Estimated by a model fitted to DFT

Within ML-r2SCAN+rVV10, body-centered tetragonal In (001)/rutile IrO2 (100) is found to have an interface separation energy of 2.32 J/m2.
Immm V3B4(110) on Im-3m Na(100) was studied in ML-r2SCAN+rVV10, where its interface separation energy equals 1.38 J/m2.